Estimates for ideal, clean interfaces

P-6m2 LiPd(10-10) on Cmc21 Ag2GeS3(100) / ML-r2SCAN+rVV10 (remark: this method failed a lab check: work of separation) / work per unit area to separate the interface into two free surfaces 1.42 J/m2
MgB2 (10-11)/Mg4Nb2O9 (0001) interface / ML-r2SCAN+rVV10 (remark: this method failed a lab check: work of separation) / work per unit area to separate the interface into two free surfaces 1.07 J/m2
R-3m BaSiF6(10-10) on P-421m BaS3(001) / ML-r2SCAN+rVV10 / work per unit area to separate the interface into two free surfaces 0.43 J/m2
TmTl (110)/B6P (01-12) interface / ML-r2SCAN+rVV10 (remark: this method failed a lab check: work of separation) / work per unit area to separate the interface into two free surfaces 2.7 J/m2